ML-r²SCAN+rVV10 predicts that C16H11N4O3Re [P-1] has a bulk modulus K of 13 GPa.

ML-r²SCAN+rVV10 predicts that NbTe3 [P21/m] has a bulk modulus K of 37 GPa.

ML-r2SCAN meta-GGA predicts that Y3Ga3Al2O12 [Ia-3d] has a bulk modulus K of 185 GPa.

ML-r2SCAN meta-GGA gives RbLiN2H4S2O6 [P-1] a bulk modulus K of 21 GPa.

ML-r2SCAN meta-GGA gives GeNb2N4 [P41212] a bulk modulus K of 235 GPa.

ML-r²SCAN+rVV10 gives In8CAs7S31F [P1] a bulk modulus K of 22 GPa.

ML-r2SCAN meta-GGA gives Y6BS5 [C2/m] a bulk modulus K of 93 GPa.

ML-r2SCAN meta-GGA predicts that Ba2(CN2)F2 [P-3m1] has a bulk modulus K of 54 GPa.

ML-r2SCAN meta-GGA predicts that Cr2In2Sc [P-3m1] has a bulk modulus K of 71 GPa.

ML-DFT (PBEsol) gives Zr2TiBi [I4/mcm] a bulk modulus K of 105 GPa.

ML-r2SCAN meta-GGA gives Li3Ac2ErC3 [P-1] a bulk modulus K of 48 GPa.

ML-r2SCAN meta-GGA gives SiCoIn2 [Cmcm] a bulk modulus K of 93 GPa.

ML-r2SCAN meta-GGA predicts that sulfoapatite Ba10(PO4)6S has a bulk modulus K of 63 GPa.

ML-r2SCAN meta-GGA predicts that Mg4Ir2B3 [C2/m] has a bulk modulus K of 109 GPa.

ML-r²SCAN+rVV10 gives Pd8Zn [Immm] a bulk modulus K of 191 GPa.

ML-r2SCAN meta-GGA predicts that Hf6Ni16Ge7 [P4/mmm] has a bulk modulus K of 191 GPa.

ML-r2SCAN meta-GGA predicts that Fe2MoO6 [P21/c] has a bulk modulus K of 114 GPa.

ML-r2SCAN meta-GGA predicts that Ta2Rh5Ga [Pbam] has a bulk modulus K of 258 GPa.

ML-r²SCAN+rVV10 predicts that Cs2Ag2MoS4 [P42/mcm] has a bulk modulus K of 25 GPa.

ML-r2SCAN meta-GGA gives Sr4BiIrRh6 [P-4m2] a bulk modulus K of 98 GPa.

ML-r2SCAN meta-GGA predicts that Ti4Zn3Si [Pmmm] has a bulk modulus K of 124 GPa.

ML-r²SCAN+U predicts that Mg2Zn3Ti5O15 [Cc] has a bulk modulus K of 168 GPa.

ML-r2SCAN meta-GGA predicts that RhCu7 [Fm-3m] has a bulk modulus K of 174 GPa.

ML-r2SCAN meta-GGA predicts that vasilite (Pd16S7) has a bulk modulus K of 141 GPa.